Estimated by a model fitted to DFT

* nickel monoaluminide (110)/aluminium diboride-type scandium diboride (10$\bar{1}$1): estimated r2SCAN+rVV10 (remark: this method has passed no lab check, and failed one on pairs that react) work of separation (WoS) 3.06 J m⁻²
* Imma MgB7(011) on Pnnm FeP2(010): estimated r2SCAN+rVV10 work of interfacial separation 2.47 J m⁻²
* Cmcm TiSi2(021) on P4/mmm TiAl(101): estimated r2SCAN+rVV10 work of interfacial separation 3.15 J m⁻²
* I4/mcm dizirconium silicide (211)/P$\bar{3}$m1 lanthanum oxysulfide (0001) interface: estimated r2SCAN+rVV10 (remark: this method failed a lab check: work of separation) work of interfacial separation 1.54 J m⁻²
* Cmc2$_1$ molybdenum diphosphide (111)/P4/mmm titanium aluminide (110) interface: estimated r2SCAN+rVV10 work of interfacial separation 3.21 J m⁻²
* P-31c Ti6O(0001) on Fm-3m Ni(111): estimated r2SCAN+rVV10 work of interfacial separation 5.47 J m⁻²
* P6/mmm hafnium diboride (0001)/P6$_3$/mmc tungsten disulfide (0001) interface: estimated r2SCAN+rVV10 (remark: this method failed a lab check: work of separation) work of interfacial separation 2.39 J m⁻²
* P63/mmc Ru(0001) on P63/mmc Zr(10-11): estimated r2SCAN+rVV10 work of interfacial separation 5.05 J m⁻²
* Cmcm Hf$_3$AlN (001)/Pnma strontium stannate (001) interface: estimated r2SCAN+rVV10 (remark: this method failed a lab check: work of separation) work of interfacial separation 3.79 J m⁻²
* Pa-3 PdAs2(111) on P6/mmm NdGa2(0001): estimated r2SCAN+rVV10 work of interfacial separation 3.3 J m⁻²
* P$\bar{6}$m2 zirconium monotelluride (11$\bar{2}$0)/P4$_2$/mnm iridium oxide (110) interface: estimated r2SCAN+rVV10 work of interfacial separation 3.71 J m⁻²
* Pnma titanium monoboride (101)/P$\bar{3}$m1 praseodymium oxyselenide (01$\bar{1}$1) interface: estimated r2SCAN+rVV10 (remark: this method failed a lab check: work of separation) work of interfacial separation 2.07 J m⁻²
* Pm$\bar{3}$m HoTl (110)/Fm$\bar{3}$m hafnium carbide (100) interface: estimated r2SCAN+rVV10 work of interfacial separation 2.03 J m⁻²
* F$\bar{4}$3m cadmium telluride (110)/Pnma germanium selenide (001) interface: estimated r2SCAN+rVV10 work of interfacial separation 0.22 J m⁻²
* Pm$\bar{3}$m FeNi$_3$ (100)/Pnnm ruthenium diantimonide (010) interface: estimated r2SCAN+rVV10 (remark: this method failed a lab check: work of separation) work of interfacial separation 2.48 J m⁻²
* aluminum (001)/silica (0001) (quartz type): estimated r2SCAN+rVV10 (remark: this method failed a lab check: a work of adhesion's change between two substrates) work of separation (WoS) 0.19 J m⁻²
* aluminum (111)/rutile-type ruthenium dioxide (101): estimated r2SCAN+rVV10 (remark: this method has passed no lab check, and failed one on pairs that react) work of separation (WoS) 3.82 J m⁻²
* I4/mmm TaNi2(110) on Pm-3m HfRu(110): estimated r2SCAN+rVV10 work of interfacial separation 4.68 J m⁻²
* Pm$\bar{3}$m LaMg (100)/Fm$\bar{3}$m palladium (100) interface: estimated r2SCAN+rVV10 work of interfacial separation 4.2 J m⁻²
* Fm$\bar{3}$m terbium arsenide (100)/I4/mmm Ba$_2$ZnN$_2$ (101) interface: estimated r2SCAN+rVV10 (remark: this method failed a lab check: work of separation) work of interfacial separation 0.78 J m⁻²
* Pm$\bar{3}$m ScRh$_3$ (111)/P6/mmm titanium diboride (0001) interface: estimated r2SCAN+rVV10 work of interfacial separation 5.65 J m⁻²
* Immm Na$_2$PtO$_2$ (011)/P6$_3$mc indium nitride (0001)A interface: estimated r2SCAN+rVV10 work of interfacial separation 1.31 J m⁻²
* P4/nmm CuMnAs (100)/P6$_3$/mmc Ti$_2$AlC (0001) interface: estimated r2SCAN+rVV10 work of interfacial separation 3.59 J m⁻²
* P$\bar{6}$m2 molybdenum monocarbide (11$\bar{2}$0)/I4/mmm dysprosium oxytelluride (101) interface: estimated r2SCAN+rVV10 (remark: this method failed a lab check: work of separation) work of interfacial separation 1.57 J m⁻²